# Estimates from a network trained on simulations for possibly hypothetical materials (not first-principles results)

Calculations on HgCa2Se2S (Cmc21) with ML-r2SCAN+rVV10 yield a lattice vibrational free energy at 50 K of 26 meV atom⁻¹.